# Output of a DFT surrogate for possibly hypothetical materials

We ran ML-r2SCAN on Sc2SiO5 in P-1 and found that its CBM effective mass is 3.8 m₀.

We ran ML-HSE06 on the V_Te defect in Tl2SiTe4 in P2_1/c (remark: further charges may be stable) and found that its donor level (+/0) above Ev is 0.33 eV.

When SrTi3Au5 in C2/m is calculated with ML-r2SCAN, the bulk elastic modulus is 104 GPa.

When Li2BaCoSi in P-3m1 is calculated with ML-r2SCAN, the predicted electronic band gap is 0.00 eV.

When the KNbO3/AgNbO3 heterojunction, pseudomorphic on KNbO3(001) is calculated with an ML model of a dielectric-dependent hybrid with spin–orbit coupling (remark: this method failed a lab check), the CBM of AgNbO3 relative to KNbO3 is 0.01 eV.

We ran ML-r2SCAN on Y3Tc4Mo4HC7 in R3 and found that its formation energy from the elements is -0.29 eV atom⁻¹.

We ran ML-HSE06 with spin–orbit coupling on the InGaSb (In fraction 0.1875)/Hg0.1875Zn0.5625Cd0.125Mg0.125Se heterojunction, pseudomorphic on ZnTe(001) (remark: this method failed a lab check) and found that its CBM of Hg0.1875Zn0.5625Cd0.125Mg0.125Se relative to In0.1875Ga0.8125Sb is -0.40 eV.

We ran an ML model of a learned potential on SnSrOxNy glass (Sn:Sr = 59:41, O:N = 63:37) and found that its specific mass is 4.65 g/cm³.

When Ba2SeGaAl6 in R-3m is calculated with ML-r2SCAN, the plasma energy is 3.09 eV.

When monolayer MoSSe (S side down) on As(01-12) is calculated with ML-r²SCAN+rVV10, the work per unit area to rigidly separate the interface is 0.39 J/m².

When Cd2Ru3O8 in C2/m is calculated with ML-r2SCAN, the formation energy from the elements is -1.16 eV atom⁻¹.

We ran ML-HSE06 on the S_i defect in ordered CaMg3.5Cd0.5S5 in C2/m (remark: further charges may be stable) and found that its donor level (+/0) above Ev is 0.51 eV.